Rough figures, taken from calculations and perturbed at random

Task: estimate the approximate DFT-HSE06 result for In on Hf's site in HfO2 [Pca21] (remark: some electrons of In_Hf(-3) may be the host's own; the host may rearrange around In_Hf(-3)).
Answer: charge-state transition level (−/3−) referenced to the VBM 5.91 eV

Task: estimate the approximate DFT-HSE06 result for the Mg_Ga–P_N complex in hexagonal GaN (remark: Mg_Ga–P_N(+5) may not be converged; Mg_Ga–P_N can rearrange into a lower defect).
Answer: charge-state transition level (5+/0) referenced to the VBM 0.44 eV

Q: What does approximate DFT-HSE06 give for C on O's site next to C on O's site in alpha-Al2O3 [R-3c] (remark: a level of C_O–C_O may be missing)?
A: The charge-state transition level (−/2−) referenced to the VBM is 5.18 eV.